Output of a DFT surrogate.

ML-r2SCAN meta-GGA gives Ca3 Ni8 Si2 Sr1 W4 (P-6m2) a plasma energy ħω_p of 2.98 eV.
ML-r2SCAN with HSE06 band edges predicts that Ti3Cu4 on 4H-SiC(000-1) (remark: this method failed a lab check) has an n-type barrier height of 1.13 eV.